Calculated results with some random noise added

At the approximate HSE06 level, F occupying one O site with substitutional Al on the Si site as its nearest neighbour in zircon-type ZrSiO4 shows a stabilization energy of the pair in Al_Si(0) + F_O(+1) → Al_Si–F_O(+1) of 0.46 eV. At the approximate HSE06 level, the nearest-neighbour configuration of the Al_Si substitutional defect and B occupying one Si site in β-Si3N4 (remark: the host may rearrange around Al_Si–B_Si(+1)) shows a binding energy with the Fermi level at the valence band's top of 0.97 eV. According to approximate HSE06, Sn on In's site next to Zr on In's site in bixbyite In2O3 has an energy lowering upon pairing, Sn_In(+1) + Zr_In(+1) → Sn_In–Zr_In(+2) of -0.15 eV. At the approximate HSE06 level, a complex of substitutional Cl on the Se sublattice and the Se vacancy in 2H-WSe2 (space group P63/mmc) shows a binding energy (positive if they attract) (between neutral defects) of 0.44 eV.